These calculated values have been blurred a little, so none is exact

α-quartz silica (#154), Mg$_\text{Si}$-B$_\text{Si}$ by approximate HSE06 -> transition level above valence band (0/-1) 3.19 eV